Learned estimates of DFT results for known or invented materials (not first-principles results)

Calculations on the BaS(100) [Fm3̄m]/MgTiO₃(101̄4) [R3̄] interface, fit 2 with ML-r2SCAN+rVV10 with HSE06 band edges yield a band offset CBM(film) − CBM(substrate) of 0.2 eV.
With ML-r2SCAN+rVV10, we obtain for BiIn₂BaSb (P2₁/m) a density of states at the Fermi level with spin-orbit coupling of 0.08 per eV per atom.
Calculations on C₁₃H₁₃ZnN₃O₃ (P2₁) with ML-r2SCAN+rVV10 yield a speed of sound (longitudinal) of 3.7 km/s.
Calculations on the W₂C(111)–Ni(111) interface with ML-r2SCAN+rVV10 (remark: this method failed a lab check) yield a metal–substrate work of adhesion W_a (not exceeding 2σ_metal) of 3.9 J/m2.